Values estimated by a neural network (not calculations):

Formula & Symmetry & Theory & Elastic constant (C44) [GPa] \\
\hline
Ti$_3$PtN & Cmcm, #63 & ML-r²SCAN & 84.1 \\
Cs$_3$AgTe$_2$ & P2$_1$/c, #14 & ML-r²SCAN+rVV10 & 4.9 \\